Machine-learning estimates, not calculations

Task: estimate the ML-estimated HSE06 result for Mn hopping between interstitial positions in monoclinic ZrO₂ (charge state 0).
Answer: migration barrier 2.56 eV

Q: What does surrogate r2SCAN give for H hopping between interstitial positions in β-Ga₂O₃ (charge state -1)?
A: The migration barrier is 1.04 eV.

Q: What does ML-predicted HSE06 give for W migration by the interstitial mechanism in BeO (P63mc) (wurtzite, charge +2)?
A: The migration barrier is 2.28 eV.

Q: What does ML-HSE06 give for the Ti–vacancy pair moving on the Si sublattice in diamond-cubic Si (charge state +1)?
A: The migration barrier is 1.95 eV.